Estimates, from a fitted model

# ML-estimated static dielectric constant ε_s; ML-estimated total thermal conductivity [W/mK]
Sr2Ca2As2O | 24 1.49
YbMoBrO4 | 10 2.86
Zn2Ge | 22 21.4
La2MgSn0.2Hf0.8O6 | 25 3.22
RbBrCl6 | 5.0 0.64